Machine-learning estimates, not calculations

Within surrogate hybrid DFT (HSE06), a Cd dopant on a Si site complexed with a F dopant on an O site in alpha-quartz silica (remark: shallow levels aren't counted) is found to have a (0/−1) defect level above the top of the valence band of 1.68 eV.